Estimated by a model fitted to DFT

surrogate r2SCAN+rVV10 gives Cmcm FeAl6(001) on P63/mmc Ta4AlC3(0001) an ideal work of separation (W$_{sep}$) of 4.02 J m⁻².
surrogate r2SCAN+rVV10 predicts that hexagonal Hf(0001) grown on hexagonal MoS$_2$(0001) (remark: this method failed a lab check: work of separation) has an ideal work of separation (W$_{sep}$) of 2.86 J m⁻².
surrogate r2SCAN+rVV10 gives tetragonal TaP(101) grown on hexagonal Hf$_5$Si$_3$(10-11) an ideal work of separation (W$_{sep}$) of 3.23 J m⁻².
surrogate r2SCAN+rVV10 gives cubic Cu(111) grown on cubic AlAs(110) (remark: this method failed a lab check: work of separation) an ideal work of separation (W$_{sep}$) of 1.71 J m⁻².
surrogate r2SCAN+rVV10 gives R-3m MgCN2(01-12) on Fm-3m Rb2SnCl6(100) an ideal work of separation (W$_{sep}$) of 0.25 J m⁻².
surrogate r2SCAN+rVV10 gives the interface between Fe(110) and orthorhombic perovskite-structured NaTaO$_3$(120) (remark: this method failed a lab check: a work of adhesion's change between two substrates) a separation work of 1.07 J m⁻².
surrogate r2SCAN+rVV10 gives cubic CoSi$_2$(110) grown on orthorhombic TaB(010) an ideal work of separation (W$_{sep}$) of 4.67 J m⁻².
surrogate r2SCAN+rVV10 gives tetragonal ZnSb$_2$O$_6$(100) grown on trigonal SiO$_2$(01-11) an ideal work of separation (W$_{sep}$) of 1.78 J m⁻².
surrogate r2SCAN+rVV10 gives cubic K$_2$Se(111) grown on orthorhombic SiS$_2$(100) an ideal work of separation (W$_{sep}$) of 0.18 J m⁻².
surrogate r2SCAN+rVV10 predicts that cubic Co(111) grown on cubic MgAu(110) has an ideal work of separation (W$_{sep}$) of 2.75 J m⁻².
surrogate r2SCAN+rVV10 gives monoclinic NbTe$_2$(20-1) grown on tetragonal Cu$_2$WS$_4$(001) (remark: this method failed a lab check: work of separation) an ideal work of separation (W$_{sep}$) of 0.25 J m⁻².
surrogate r2SCAN+rVV10 gives P42/mnm RuO2(110) on P4/nmm NdOCl(001) (remark: this method failed a lab check: work of separation) an ideal work of separation (W$_{sep}$) of 0.79 J m⁻².